Neither calculated nor measured, every value below is a machine-learned model's estimate of what the named method would find. Some random noise has been added.

Our ML-predicted HSE06 hybrid DFT estimate of the E_bind (neutral pair from neutral constituents, isolated defects minus complex) for Cl on C's site next to interstitial Au in 4H-SiC (P63mc) is 1.84 eV.
Result for the strontium-hydrogen pair (Sr_{Sn}–Hᵢ) in α-stannous oxide (P4/nmm, #129), ML-predicted HSE06 hybrid DFT level, binding energy E_b (isolated defects minus complex) for neutral pair from neutral constituents: about 0.86 eV.
Going by ML-predicted HSE06 hybrid DFT, the association energy for neutral defects (positive = bound) for the P(O)–As(O) center in A-La2O3 should be about 0.5 eV.
Based on ML-predicted HSE06 hybrid DFT, the E_b (positive means attraction) for neutral defects for Nb_{Al}–Liᵢ in 2H-AlN is estimated at 0.7 eV.
The association energy (neutral defects, energy released on pairing) that ML-predicted HSE06 hybrid DFT assigns to a vacancy of In next to interstitial Au in CuAu-I ordered InGaAs2 (P-4m2, an ordered alloy) is about 2.33 eV.
ML-predicted HSE06 hybrid DFT predicts the binding energy (positive if they attract) (between neutral defects) for an arsenic dopant on an oxygen site neighboring an interstitial chlorine atom in anatase titanium dioxide to be 2.3 eV.
The ML-predicted HSE06 hybrid DFT value of the binding energy (isolated defects minus complex) for neutral pair from neutral constituents for a P–Se defect pair (PS–SeS) in zinc-blende ZnS (F-43m) is 0.7 eV.
What does ML-predicted HSE06 hybrid DFT give for the complex binding energy for neutral pair from neutral constituents (positive means attraction) of an Ag–Ta defect pair (Ag_B–Ta_i) in BN (F-43m, no. 216)? about 5.13 eV.
Turning to a complex of the vanadium interstitial and the iron interstitial in monoclinic zirconium(IV) oxide, the ML-predicted HSE06 hybrid DFT binding energy E<sub>b</sub> for neutral defects (positive = bound) amounts to 0.4 eV.
The ML-predicted HSE06 hybrid DFT functional places the pairing energy for neutral defects (isolated defects minus complex) for a defect pair of S at an interstitial site and a substitutional Se impurity at the N site in wurtzite AlN (No. 186) at 3.1 eV.
If ML-predicted HSE06 hybrid DFT is used for a nearest-neighbor S$_\text{O}$–Bi$_\text{O}$ pair in B4 ZnO, the resulting binding energy of the complex (neutral pair from neutral constituents, energy cost of separating the pair) is -0.1 eV.
